Approximate values: calculated results with some random noise added.

Result for RuAl(110) bonded to SrHfO3(001), approximate r2SCAN+rVV10 with HSE06 band edges level, electron barrier: 2.2 eV.
Modelling a S–P defect pair (S(C)–P(C)) in 4H-SiC with approximate DFT (r2SCAN), one finds that the binding energy (positive if they attract) (P_C(+1) + S_C(+2) → P_C–S_C(+3)) is -0.51 eV.
The approximate DFT (r2SCAN) data give the solute-vacancy binding energy (positive if they attract) for V(Nb)-mediated Zn(Nb) diffusion in Nb as 0.30 eV.
When a vacancy of O next to interstitial H in wurtzite BeO (P63mc) is treated with approximate hybrid DFT (HSE06), the binding energy (positive if they attract) (between neutral defects) is 3.08 eV.
